# ML estimates for real and hypothetical materials

Crystal; Method; Remark; Result
stack of two TcTe3 monolayers; ML-r2SCAN+rVV10; this method failed a lab check; interlayer separation energy 0.397 J/m²
amorphous As14Ta14Se72; ML-r2SCAN+rVV10; a learned potential made the glass; formation energy per atom -0.33 eV per atom